Ti3O4F (space group Immm) by ML-r²SCAN => permittivity at 633 nm (ε2) 3.7